Estimated by a model fitted to DFT

Compound, Functional, Remark, W_sep [J/m²]
P-3m1 Ba5Nb4O15(0001) on R-3m B6P(0001), ML-predicted r2SCAN+rVV10, -, 1.5
Pt3Sn(111) on MgF2(110) (rutile structure), ML-predicted r2SCAN+rVV10, this method failed a lab check: a work of adhesion's change between two substrates, 0.52